At the ML-r2SCAN with hybrid band edges level, an a-Zr<sub>0.9</sub>Ta<sub>0.1</sub>O<sub>2.05</sub>/InSb gate stack (remark: a learned potential made the glass; this method failed a lab check) shows an electron barrier of 2.65 eV.